Rough figures, taken from calculations and perturbed at random

1. GaAs, Br in interstitial configuration carrying total charge +1, zinc-blende: approximate r2SCAN migration barrier (in all three dimensions) 0.88 eV
2. ZnO [P63mc], In migration by the interstitial mechanism, wurtzite, charge +3: approximate r2SCAN (remark: r2SCAN's barrier changed by +0.34 eV from the smaller supercell to the larger, so it may not be converged in the cell's size) migration barrier (within the (0 0 1) plane) 0.9 eV
3. SiC, Pt_int in the 0 charge state, 3C: approximate r2SCAN migration barrier (in all three dimensions) 2.19 eV
4. Al2O3 [C2/m], Zn on Al moving with a neighbouring V_Al, q = -4, θ-phase: approximate r2SCAN (remark: The guest and the vacancy have formal charges of one sign, so they may repel, and be kept together only by the definition) energy barrier for diffusion (excluding formation) (along [0 1 0]) 2.68 eV
5. LaAlO3 [No. 167], interstitial vanadium diffusion, rhombohedral, doubly positive, unpaired electrons: 3: approximate HSE06 migration energy along [1 2 -1] 0.9 eV
6. WS2, Se_S + V_S complex in charge state 0, bulk 2H: approximate HSE06 (remark: At the highest saddle the closed shell isn't the lowest electronic state; If the spin changes on the way, to 2 unpaired electrons, the barrier in r2SCAN could be as low as 3.18 eV; If the spin changes on the way, to 2 unpaired electrons, the barrier in HSE06 could be as low as 3.23 eV) long-range migration barrier (within the (0 0 1) plane) 3.53 eV